Rough figures, taken from calculations and perturbed at random

[approximate HSE] c-silicon, defect pair of interstitial Mn and Ga at a substitutional site (Mn_i–Ga_Si): binding energy (isolated defects minus complex) for Ga_Si^{-} + Mn_i^{2+} → (Ga_Si–Mn_i)^{+} = 0.93 eV